Estimates, from a fitted model

For each compound: ML-estimated heat of formation [eV/atom]; ML-estimated bulk modulus [GPa]; ML-estimated Young's modulus [gigapascals]; ML-estimated volume per atom [Å³]; ML-estimated coefficient of thermal conductivity [W/m·K]
Cu3F8 (P2_1, no. 4) -1.62, 28.0, 58, 11.63, 3.0
Sb4H4 0.17, 14.5, 23.3, 19.95, 9
SmO3 -2.44, 116, 125, 12.77, 2.4
Sr2ZrReO6 -2.97, 166, 198, 13.18, 3.7
Na4Nb 0.19, 11.2, 10.0, 35.3, 49
Co24Pt76 -0.09, 249, 231, 14.12, 48
NiAs3 -0.19, 109, 141, 17.59, 16
Sn3Ni5 (P6_3/mcm, no. 193) -0.28, 146, 155, 14.62, 22
LiLa2TeO6 -2.79, 104, 134, 12.77, 2.2
O3Zr2 -3.36, 182, 226, 12.23, 9
InPd2 -0.58, 145, 115, 16.10, 39
Zr2Ga3S9 -1.28, 35.8, 54, 22.2, 2.0
potassium hexafluorostannate (K2SnF6) (Fm-3m, no. 225) -2.97, 24.1, 31.4, 15.50, 2.6
NiAu3 0.04, 171, 105, 15.36, 90
Rb2TiH6 (Fm-3m, no. 225) -0.32, 21.2, 32.2, 14.94, 2.3
MnH4 0.01, 46.4, 83, 7.07, 9